Estimated by a model fitted to DFT

[estimated r²SCAN+rVV10] film of hexagonal BaNiO3(11-20) on orthorhombic BeSiN2(010): work of separation (WoS) = 1.66 J/m²
[estimated r²SCAN+rVV10] film of orthorhombic Sr3Sn2O7(100) on spinel Mg2GeO4(110): work of separation (WoS) = 1.16 J/m²
[estimated r²SCAN+rVV10] film of orthorhombic CrB(111) on tetragonal Sr4As2O(001) (remark: this method failed a lab check: work of separation): work of separation (WoS) = 1.16 J/m²
[estimated r²SCAN+rVV10] P63/mmc Ta2GaC(0001) on P-62m Pd2Si(11-21): work of separation (WoS) = 4.3 J/m²
[estimated r²SCAN+rVV10] film of cubic LaCd(110) on tetragonal CuGaSe2(110) (remark: this method failed a lab check: work of separation): work of separation (WoS) = 1.78 J/m²
[estimated r²SCAN+rVV10] film of cubic BAs(110) on tetragonal TlInTe2(100): work of separation (WoS) = 0.4 J/m²
[estimated r²SCAN+rVV10] film of pyroxene-type BiGaO3(001) on SiO2(101) (P4_12_12): work of separation (WoS) = 2.6 J/m²
[estimated r²SCAN+rVV10] film of tetragonal CoGa3(100) on hexagonal WSe2(0001) (remark: this method failed a lab check: work of separation): work of separation (WoS) = 0.68 J/m²
[estimated r²SCAN+rVV10] P-3m1 PtTe2(0001) on R-3m CuRhO2(10-14) (remark: this method failed a lab check: work of separation): work of separation (WoS) = 0.85 J/m²
[estimated r²SCAN+rVV10] film of cubic NbN(100) on orthorhombic CaTi2O4(001): work of separation (WoS) = 1.82 J/m²
[estimated r²SCAN+rVV10] film of monoclinic TiO(001) on orthorhombic Mo2C(111): work of separation (WoS) = 3.06 J/m²
[estimated r²SCAN+rVV10] Pm-3m YbIn(100) on P-43m Cu3TaTe4(100) (remark: this method failed a lab check: work of separation): work of separation (WoS) = 1.46 J/m²